compound; symmetry; method; result
Pd₉AlBi₂ intermetallic; P4/mmm, no. 123; ML-r2SCAN meta-GGA; interband ε2 (2 eV) 36.9
rhombohedral zinc metatitanate (0001) deposited on hexagonal manganese telluride (10-12); -; ML-r2SCAN+rVV10; interface dipole -0.75 eV